| formula | method | interface energy E_int [J/m^2] |
|---|---|---|
| film of dititanium nitride on gallium nitride (000-1) | ML-DFT-r2SCAN | -0.05 |
| film of Sc3Si5 on aluminum nitride (000-1) | ML-DFT-r2SCAN | 1.42 |
| AuCu on Si(111), with segregated C | ML-DFT-r2SCAN | 0.92 |
| film of rhodium dioxide on indium arsenide (110) | ML-DFT-r2SCAN | -2.19 |
| Cu2Sb on Ga2AsP(001) | ML-DFT-r2SCAN | 0.70 |
| film of zirconium nitride on silicon(110) | ML-DFT-r2SCAN | 1.65 |
| Mo2C on diamond(111) | ML-DFT-r2SCAN | 3.84 |
| film of PdCu3 on diamond(110) | ML-DFT-r2SCAN | 4.46 |
| YB2 on InGaP2(110) | ML-DFT-r2SCAN | 0.23 |
| film of NbIr3 on aluminum arsenide (110) | ML-DFT-r2SCAN | 1.15 |
| film of tungsten disilicide on cadmium telluride (001) | ML-DFT-r2SCAN | 2.06 |
| film of dimolybdenum nitride on zinc oxide (0001) | ML-DFT-r2SCAN | 0.21 |